Properties predicted by machine learning

| formula | functional | remark | Young modulus [GPa] |
|---|---|---|---|
| Ge25Se61Si5Te9 glass | ML-r2SCAN+rVV10 | a learned potential made the glass | 14.8 |
| glassy Co57B22Ti21 | ML-DFT-r2SCAN | a learned potential made the glass; the modulus is about 15% above a fully relaxed glass's | 184 |
| 71.5MgO-24.9SrO-2.1K2O-1.6P2O5 glass (mol%) | ML-r2SCAN+rVV10 | a learned potential made the glass | 87 |
| Al0.71Si0.29O1.366N0.186 glass | ML-r2SCAN+rVV10 | a learned potential made the glass | 143 |
| amorphous Hf75Al21Zr4 oxynitride with 19% N | ML-r2SCAN+rVV10 | a learned potential made the glass | 160 |
| amorphous Si95Mg5 oxynitride with 5% N | ML-r2SCAN+rVV10 | a learned potential made the glass | 78 |
| Sb32Se43Te25 glass | ML-r2SCAN+rVV10 | a learned potential made the glass | 20.1 |
| Ge62Si5Te27Se6 glass | ML-r2SCAN+rVV10 | a learned potential made the glass | 45.6 |
| 74.2TeO2-10.7Bi2O3-8.2In2O3-6.9Al2O3 glass (mol%) | ML-r2SCAN+rVV10 | a learned potential made the glass | 49.0 |
| amorphous Al50B21La15Si14 oxynitride with 31% N | ML-r2SCAN+rVV10 | a learned potential made the glass | 119 |
| 75.8SiO2-14.9B2O3-5La2O3-4.3Y2O3 glass (mol%) | ML-r2SCAN+rVV10 | a learned potential made the glass | 56 |
| 81.4ZnO-15.5ZrO2-3.1Ga2O3 glass (mol%) | ML-r2SCAN+rVV10 | a learned potential made the glass | 97 |
| 33.6K2O-57.1SiO2-9.3Na2O glass (mol%) | ML-r2SCAN+rVV10 | a learned potential made the glass | 35.3 |
| amorphous N54La46 oxide | ML-r2SCAN+rVV10 | a learned potential made the glass | 54 |
| amorphous Ca56Hf32Ba12 oxide | ML-r2SCAN+rVV10 | a learned potential made the glass | 79 |
| glassy Ti62Ta16Cu22 | ML-DFT-r2SCAN | a learned potential made the glass; the modulus is about 15% above a fully relaxed glass's | 96 |
| 70TeO2-30ZnO glass (mol%) | ML-r2SCAN+rVV10 | a learned potential made the glass | 47.3 |
| 40.6B2O3-43.8SiO2-15.6Sc2O3 glass (mol%) | ML-r2SCAN+rVV10 | a learned potential made the glass | 54 |
| 65.2TiO2-12.4Nb2O5-22.5HfO2 glass (mol%) | ML-r2SCAN+rVV10 | a learned potential made the glass | 117 |
| glassy Fe83Pd17 | ML-DFT-r2SCAN | a learned potential made the glass; the modulus is about 15% above a fully relaxed glass's | 127 |
| glassy Co64B29W7 | ML-DFT-r2SCAN | a learned potential made the glass; the modulus is about 15% above a fully relaxed glass's | 212 |
| amorphous Mg66N34 oxide | ML-r2SCAN+rVV10 | a learned potential made the glass | 92 |
| Bi29As40Si31 glass | ML-r2SCAN+rVV10 | a learned potential made the glass | 39.7 |
| amorphous In56Zn24Ge10Sn10 oxide | ML-r2SCAN+rVV10 | a learned potential made the glass | 104 |